Estimates for ideal, clean interfaces

film of cesium(100) (Im-3m) on TaMoN(001) (P4/nmm) | surrogate r2SCAN+rVV10 | work per unit area to separate the interface into two free surfaces 0.6 J m⁻²
film of Ni2In3(0001) (P-3m1) on copper(II) sulfide (0001) (P63/mmc) | surrogate r2SCAN+rVV10 | work per unit area to separate the interface into two free surfaces 1.4 J m⁻²